Values estimated by a neural network for real and hypothetical materials (not simulated directly)

MoSi-terminated Mo₅Si₃(110)–Fe(110) interface
functional: ML-r²SCAN+rVV10
remark: this method failed a lab check
reversible work per unit area to separate the interface into two free surfaces: 4.5 J m-2